Neural-network predictions for real and hypothetical materials (not simulated directly):

ML-HSE run on LaSiAsO6 [P-6c2], O interstitial (O_i) (remark: further charges may be stable) finished: charge-state transition level (+/0) referenced to the VBM = 1.33 eV
ML-r2SCAN with HSE06 band edges run on ErSi on Ge(110) (remark: this method failed a lab check; 4f levels left out) finished: Ec − EF at the interface = 0.53 eV
ML-r2SCAN+rVV10 run on amorphous Sn34Te30S21Ge15 (remark: a learned potential made the glass) finished: gravimetric density = 5.29 g/cm³
an ML model of the study of a defect (r2SCAN+rVV10, against HSE06's band edges) run on PbS [Pnma], As incorporated on the S sublattice (AsS) (remark: further charges may be stable) finished: defect formation energy at mid-gap under the most favorable growth conditions = 0.44 eV